Estimated by a model fitted to DFT

According to surrogate r²SCAN+rVV10, tetragonal BaNb7O9(001)/cubic TiC(100) has a W_sep of 2.62 J/m^2.